Compound; Space group; System; Method; Remark; Result
tetragonal ZrNb₃Al₂(0 0 1) slab; I4mm, no. 107; -; ML-BEEF-vdW, on RPBE's structures; -; E_ads(Cl) from BEEF-vdW -2.29 eV
Zn3ZrTi2N6; C2/m; -; ML-r²SCAN; -; conduction-band effective mass 0.87 m_0
CaTiO₃ (100)–Nb (110) interface; -; -; ML-r2SCAN+rVV10 with HSE06 band edges; -; ΦBn 0.00 eV
triclinic RaEu₅V₂O₈(AsO₄)₂; P-1, no. 2; -; ML-HSE06; -; predicted electronic band gap 0.30 eV
A15 Nb₃Au (110)/cubic BaSe (100) junction; -; -; ML-r2SCAN+rVV10; this method failed a lab check; work of separation 1.38 J m⁻²
WCr2Se2S12; P312; -; ML-HSE06+D3; -; predicted electronic band gap 1.60 eV
Ba5TaSbN4; P4/nmm; (102) surface; ML-r2SCAN+rVV10; -; valence band maximum below the vacuum level 1.97 eV
tetragonal BaRhPdInPb; P4/nmm, no. 129; -; ML-r²SCAN; -; bare plasma frequency ωpl 3.72 eV
amorphous Ti1O1.22N0.52 on monolayer MoS2; -; -; ML-r2SCAN with hybrid band edges; "a learned potential made the glass; this method failed a lab check"; CBM of Ti₁O₁.₂₂N₀.₅₂ relative to MoS₂ 0.32 eV
monoclinic Ca₂Eu(BO₃)₂; C2/c, no. 15; -; ML-r²SCAN; -; modulus of elasticity in shear 37.6 GPa
In0.3125Ga0.6875As/In0.3125Al0.25Ga0.4375As on In0.25Ga0.75As(001); -; -; ML-HSE06 with spin–orbit coupling; this method failed a lab check; VBM of In₀.₃₁₂₅Ga₀.₆₈₇₅As relative to In₀.₃₁₂₅Al₀.₂₅Ga₀.₄₃₇₅As 0.14 eV
hexagonal Si₂H₂Se₃; P6₁, no. 169; substitutional aluminum on the silicon site, optimal growth conditions for forming the defect; ML-r2SCAN+rVV10 with HSE06 band edges; further charges may be stable; energy of defect formation with the Fermi level at the gap centre 0.34 eV
ω-hafnium; -; dilute-limit Ru incorporation; ML-r²SCAN; -; enthalpy of dissolution of the solute from its elemental form 0.36 eV
rhombohedral antimony; R-3m, no. 166; dilute-limit P incorporation; ML-r2SCAN+rVV10; -; enthalpy of dissolution of the solute from its elemental form 0.44 eV
Y2In on AlAs(001); -; -; ML-r²SCAN; -; areal energy density of the interface -0.96 J m⁻²
tetragonal YGe₂TaO₈(1 1 0) slab; I-4m2, no. 119; from the bulk band edges; ML-HSE06; -; valence band maximum below the vacuum level 8.91 eV
triclinic Sc₄Ga₄O₁₁; P1, no. 1; -; ML-HSE06; -; electronic contribution to the dielectric constant 4.50
P63/mmc AuSn(0001) on P42/mnm SnO2(100); -; -; ML-r2SCAN+rVV10 with HSE06 band edges; this method failed a lab check; ΦBn -0.36 eV
triclinic copper sulfate; P-1, no. 2; -; ML-r²SCAN; -; conduction-band effective mass 18.9 m_0
K3LiGeO4; C2; -; ML-r²SCAN; -; conduction-band effective mass 0.47 m_0
tetragonal Zr₄Cu₃As₆Au₃N₂; I-4, no. 82; -; ML-r2SCAN+rVV10; -; modulus of elasticity in shear 38.3 GPa
KNb₀.₅Sb₀.₅O₃/Ba₀.₅Pb₀.₅Sn₀.₅Ti₀.₅O₃ on PbSnO₃(001); -; -; an ML model of a dielectric-dependent hybrid with spin–orbit coupling; this method failed a lab check; CBM of Ba₀.₅Pb₀.₅Sn₀.₅Ti₀.₅O₃ relative to KNb₀.₅Sb₀.₅O₃ 0.39 eV
Cu2CdSnSe2S2; Fmm2; C on Se's site; ML-DD-RSH-CAM; further charges may be stable; (0/−1) acceptor level above the valence band 0.93 eV
Cs6Na6Li3Cr7H36; R-3m; -; ML-HSE06; -; predicted electronic band gap 4.30 eV